Estimated by a model fitted to DFT

| compound | space group | system | functional | remark | result |
|---|---|---|---|---|---|
| 3C-SiC | - | Cd_Si-S_Si complex | ML-estimated HSE06 | - | binding energy for all-neutral constituents 4.02 eV |
| wurtzite AlN | P63mc | Si on N's site next to a vacancy of Al | ML-estimated HSE06 | shallow levels aren't counted | ε(+4/+3) referenced to the valence band edge 1.21 eV |
| rhombohedral LaAlO3 | R-3c | Sn_Al-Co_i complex | surrogate HSE06 | - | energy released by the reaction Sn_Al(0) + Co_i(0) → Sn_Al–Co_i(0) 0.44 eV |
| B1 MgO | - | nearest-neighbor pair of C in place of one O atom and Be at a Mg site | ML-predicted HSE06 | shallow levels aren't counted | position of the +1/0 level above the VBM 2.9 eV |
| Si | - | vacancy-mediated Nb_Si (V_Si partner) in the +1 charge state, diamond-cubic | ML-r2SCAN | - | long-range migration barrier 1.87 eV |
| zinc-blende CdTe | - | substitutional F on the Te site as a nearest neighbour of a single Mn interstitial | ML-predicted HSE06 | shallow levels aren't counted | energy of the 0/-1 transition above the valence band top 1.47 eV |
| zinc-blende GaAs | F-43m | C_As-Cl_i complex | estimated HSE06 | - | binding energy, neutral complex from neutral partners 1.62 eV |
| cubic Sc2O3 | Ia-3 | O vacancy paired with an extra, interstitial Sc atom | ML-HSE06 | - | complex binding energy with E_F at the conduction band's bottom 1.72 eV |
| germanium | - | In_Ge-Ni_i complex | ML-HSE06 | - | binding energy (positive if they attract) (between neutral defects) 0.39 eV |
| wurtzite ZnO | - | defect pair of Zr at the Zn position and vanadium at an interstitial site | surrogate HSE06 hybrid DFT | shallow levels aren't counted | E_CBM - E(+1/+2) 0.18 eV |
| diamond (C) | - | Bi_C-N_C pair | estimated HSE06 | - | pair binding energy (Bi_C(+1) + N_C(+1) → Bi_C–N_C(+2)) 0.15 eV |
| hexagonal La2O3 | P-3m1 | In at a La site next to a Li interstitial | ML-estimated HSE06 | shallow levels aren't counted | transition level above valence band (+1/-1) 4.52 eV |